Approximate values from a learned model for real and hypothetical materials (not calculations):

Ba13Nb4In12O41 in P-1
functional: ML-DFT (r2SCAN)
remark: without LO-TO splitting
highest phonon wavenumber at q = 0 (without LO–TO splitting): 782 cm^-1